Surrogate-model predictions for real and hypothetical materials (not calculations).

Formula	Space group	Functional	Electron effective mass [m_e]
K3Lu3S4O2	R-3m	ML-r2SCAN+rVV10	0.67
Al9 B1 O18 Sr1 Zr1	P$\bar{1}$, triclinic	ML-r2SCAN	1.28
K2SbF5	P212121	ML-r2SCAN	2.17
GdTiNbO6	Pnc2	ML-r2SCAN	5.2
O48 Po1 Te12 W3	P1, triclinic	ML-r2SCAN	0.67
MgTa2Al2ZnO10	Pc	ML-r2SCAN	1.77
Ag1 Al2 O4	P2/m, monoclinic	ML-r2SCAN	2.31
C$_{28}$H$_{28}$Cl$_6$Al$_2$N$_4$O$_2$S$_2$	P$\bar{1}$, triclinic	ML-r2SCAN+rVV10	7.8
Br10 Ir1 Pr6	P$\bar{1}$, triclinic	ML-r2SCAN+rVV10	7.2
Br8 Cs3 Mn2 Tl1	P$\bar{3}$m1, trigonal	ML-r2SCAN+U+rVV10	1.37
ordered Sr$_{0.5}$Ca$_{0.5}$HF	Pmna, orthorhombic	ML-r2SCAN+rVV10	0.90
As1 Dy1 O4	I4$_1$/amd, tetragonal	ML-r2SCAN	0.48
C$_{20}$H$_{13}$NO$_2$	P2$_1$, monoclinic	ML-r2SCAN+rVV10	6.8
Mn1 O6 Pu1 Rb1	P312, trigonal	ML-r2SCAN	7.7
ordered Mn$_3$Sn$_{0.125}$Si$_{0.875}$O$_4$F$_2$	Cm, monoclinic	ML-r2SCAN+U+rVV10	0.53
H16 N2 O2 Pd1 Si16	P2$_1$/c, monoclinic	ML-r2SCAN+rVV10	2.08